Q: What does ML-r2SCAN+rVV10 give for the copper gallium oxide (01-12)/AlInN2 (010) [wurtzite (10-10)] interface, lattice match 3 (remark: this method failed a lab check)?
A: The ideal work of separation (W_sep) is 1.40 J m⁻².